PuFeAl4 (Pmma) by ML-r2SCAN meta-GGA -> magnetic polarization J 0.077 T
BiMgO₂F (P4mm, tetragonal) by ML-r2SCAN meta-GGA -> largest squared thickness coupling factor 22.87 %
CoCaAlSi (P4mm, tetragonal) by ML-r2SCAN meta-GGA -> absolute DOS spin polarization at E_F 5.0 %
KCeCuTe₃ (Cmcm, orthorhombic) by ML-r2SCAN+rVV10 shifted to the HSE06 gap -> photon energy at which the direct absorption coefficient reaches 10 μm⁻¹ 1.68 eV
Hf₂SbZn (P4/mmm, tetragonal) by ML-r2SCAN meta-GGA -> predicted E_g^SOC 0.00 eV
CaZn2Al4 (C2/m) by ML-r2SCAN meta-GGA -> elastic constant C66 37.4 GPa
FrK(ClO₄)₂ (R3̄m, rhombohedral) by ML-r2SCAN meta-GGA -> density of states effective mass of holes 20.9 m_0
MnCaAu₂ (I4̄m2, tetragonal) by ML-r2SCAN meta-GGA -> D(E_F) with spin-orbit interaction 0.420 per eV per atom